These calculated values have been blurred a little, so none is exact

The 1NN complex of one Sb atom in place of a host Si atom with C occupying one Si site in silicon was studied in approximate HSE06, where its fixed-charge binding energy for C_Si(0) + Sb_Si(+1) + 2 e⁻ → C_Si–Sb_Si(-1) equals 0.33 eV. Within approximate HSE06, a complex of a vacancy left by a missing C atom and the Ge-on-C substitution at nearest-neighbour separation in C (Fd-3m) is found to have a E(-1/-2) − E_VBM of 2.06 eV. The V_As-H_i pair in zinc-blende BAs was studied in approximate HSE06 (remark: v_As–H_i(0) can rearrange into a lower defect; v_As–H_i can rearrange into a lower defect; v_As(0) can rearrange into a lower defect), where its binding energy with pair and constituents neutral equals 4.25 eV. Within approximate HSE06, the Ge_Ga-Hf_Ga complex in β-Ga2O3 (remark: at or just beyond a band edge in HSE06) is found to have a +2/0 thermodynamic level (from VBM) of 4.71 eV. Within approximate HSE06, the Ca_Al-Ti_Al complex in alpha-Al2O3 is found to have a E_C − ε(-1/-2) of 1.15 eV. The Al_Zn-V_Ga pair in InGaZnO4 (P2/m) (an ordered alloy) was studied in approximate HSE06 (remark: the host may rearrange around Al_Zn–v_Ga(+1); Al_Zn–v_Ga(-2) can rearrange into a lower defect; Al_Zn–v_Ga can rearrange into a lower defect), where its +1/-2 thermodynamic level (from VBM) equals 1.82 eV. Within approximate r2SCAN, diffusing Ru interstitials [0] in MoS2 (bulk 2H) (remark: At the highest saddle the closed shell isn't the lowest electronic state; If the spin changes on the way, to 2 unpaired electrons, the barrier in r2SCAN could be as low as 0.87 eV; If the spin changes on the way, to 2 unpaired electrons, the barrier in HSE06 could be as low as 0.78 eV) is found to have a migration barrier (within the (0 0 1) plane) of 0.61 eV. A complex of an interstitial F atom and Sn substituting for Hf at nearest-neighbour separation in monoclinic HfO2 was studied in approximate HSE06 (remark: Sn_Hf–F_i can rearrange into a lower defect), where its transition level above valence band (0/-1) equals 1.44 eV. Within approximate r2SCAN, the +2 state of S interstitial in rutile SnO2 is found to have a rate-limiting migration barrier (along [0 0 1]) of 1.66 eV. The N_C substitutional defect in the first coordination shell of one H atom in an interstitial position in 4H-SiC was studied in approximate HSE06, where its ε(+2/0) measured down from the conduction band edge equals 1.45 eV. Ge on the Si sublattice next to C at a site normally held by Si in α-quartz SiO2 (P3221) was studied in approximate HSE06, where its E_B (neutral) equals 0.26 eV. Si in place of one Al atom paired with a Si atom occupying an Al site in wurtzite AlN (P63mc) was studied in approximate HSE06 (remark: at or just beyond a band edge in HSE06), where its 0/-2 charge-state transition energy above the VBM equals 5.88 eV.